GdRhSi (space group P63/mmc, no. 194) by ML-r2SCAN meta-GGA -> highest plasma frequency ωp in any direction 4.96 eV
Ce3Zn3Si6Ni8 (space group I4/mmm) by ML-r2SCAN meta-GGA -> highest plasma frequency ωp in any direction 3.32 eV
La2CrCoSi2 (space group Pmm2, no. 25) by ML-r2SCAN meta-GGA -> highest plasma frequency ωp in any direction 2.44 eV
Ti5Pd4Sc (space group Pmmm, no. 47) by ML-r2SCAN meta-GGA -> highest plasma frequency ωp in any direction 4.14 eV
Y8MgGa2 (space group Imm2, no. 44) by ML-r2SCAN meta-GGA -> highest plasma frequency ωp in any direction 1.70 eV
Hf24MnBi7Ir16 (space group P1) by ML-r2SCAN meta-GGA -> highest plasma frequency ωp in any direction 2.43 eV
ordered AuSn0.5Ge0.5 (space group R-3m, no. 166) by ML-r2SCAN meta-GGA -> highest plasma frequency ωp in any direction 9.22 eV
Zn2MnIr3Ga4 (space group P-4m2, no. 115) by ML-r2SCAN meta-GGA -> highest plasma frequency ωp in any direction 4.56 eV
TaCa14Sb (space group Amm2, no. 38) by ML-r2SCAN meta-GGA -> highest plasma frequency ωp in any direction 1.73 eV
Rh2HfAl (space group P4/mmm, no. 123) by ML-r2SCAN meta-GGA -> highest plasma frequency ωp in any direction 6.88 eV
Pd12AgAu3 (space group P4/mmm, no. 123) by ML-r2SCAN meta-GGA -> highest plasma frequency ωp in any direction 5.67 eV
CrRh2Ru6 (space group C2/m, no. 12) by ML-r2SCAN meta-GGA -> highest plasma frequency ωp in any direction 5.07 eV